Every entry in this file is a machine-learned estimate of what the listed functional would return, not a calculated or measured result. Some random noise has been added.

The relaxed separation work obtained with ML-r2SCAN+rVV10 for the Ni(111)/corundum-type Al₂O₃(112̄0) boundary decorated with 0.43 ML of H (remark: this method failed a lab check: a work of adhesion's change between two substrates) is 0.7 J m⁻².
The ML-r2SCAN functional places the work of separation (relaxed separated slabs minus the joined interface, per unit area, with the impurity on its preferred side) for the interface between TiN(001) and NiSi₂(110) containing 11.0 atoms of N per square nanometre (remark: not checked against measurements) at about 0.1 J m⁻².
Within ML-r2SCAN, the interfacial work of separation for the NiAl(110)/K-terminated KMgF₃(001) junction incorporating O at a dose of 5.3e14 cm^-2 (remark: not checked against measurements) comes to 0.3 J m⁻².
The ML-r2SCAN+rVV10 data give the work of separation after relaxation for the Ru(0001)/rock salt-type TaN(001) stack with 1/2 ML of Zr between the layers (remark: this method has passed no lab check, and failed one on pairs that react) as about 2.9 J m⁻².
For reference, the ML-r2SCAN relaxed interfacial work of separation for Ga(010) in contact with CoSi(001) across an interface containing F at a coverage of 1 ML (remark: not checked against measurements) is 1.24 J m⁻².
